Estimated by a model fitted to DFT

| Formula | Theory | Remark | Ideal work of separation (W_sep) [J m-2] |
|---|---|---|---|
| In4Se3 (100) covered by Ir2Si (100) | estimated r2SCAN+rVV10 | this method failed a lab check: work of separation | 2.5 |